# Neural-network predictions for known or invented materials

[ML-r2SCAN+rVV10] VAgP2S6 in P2/c, silver–vanadium anti-site defect pair, charge: 0: E_f (close antisite pair) = 0.6 eV